| Crystal | Symmetry | Functional | Average ħω_LO [meV] |
|---|---|---|---|
| Rb2LiTaSe4 | Fddd | ML-r²SCAN+rVV10 and r²SCAN | 14.6 |
| Mg2Zr3SbAs3N4 | C2/c | ML-r2SCAN | 45.8 |
| BaLaAsTe | R3m | ML-r²SCAN+rVV10 and r²SCAN | 20.8 |
| In4Si2Pb3N3F15 | Pm | ML-r2SCAN | 31.6 |
| Bi3Al5O12 | Ia-3d | ML-r2SCAN | 58.0 |
| Zn3UO6 | R-3 | ML-r2SCAN | 56.8 |
| Cs2PbP4O12 | P-1 | ML-r2SCAN | 33.1 |
| CsHTeO3 | P-1 | ML-r2SCAN | 35.8 |
| Ac2Tl2O2SeS | P4mm | ML-r2SCAN | 26.7 |
| AgMgAsO4 | I-4 | ML-r2SCAN | 44.8 |
| Y2MoO6 | P42/mnm | ML-r2SCAN | 75.7 |
| C4H7LiO2 | P21/c | ML-r2SCAN | 53.4 |
| Mg6Zn9Mo5N20 | P63/mmc | ML-r2SCAN | 67.5 |
| Sm3Au3Sb4 | I-43d | ML-r²SCAN+rVV10 and r²SCAN | 14.1 |
| HgLaGaO4 | Pnma | ML-r2SCAN | 50.5 |
| CaSeS2 | Fd-3m | ML-r²SCAN+rVV10 and r²SCAN | 29.7 |
| CsScSiS4 | P212121 | ML-r²SCAN+rVV10 and r²SCAN | 26.7 |
| BaLaZnNbO6 | P1 | ML-r2SCAN | 65.8 |
| NdCuO2 | R-3m | ML-r2SCAN | 47.1 |
| MgNH (magnesium imide) | Pnma | ML-r2SCAN | 74.9 |
| AlGaAsN11 | Cmcm | ML-r2SCAN | 51.3 |
| double perovskite La2NiOsO6 | - | ML-r2SCAN | 55.4 |
| K3NaZn2Sn2 | C2/m | ML-r2SCAN | 14.4 |
| PbSeNO4 | P-1 | ML-r2SCAN | 31.3 |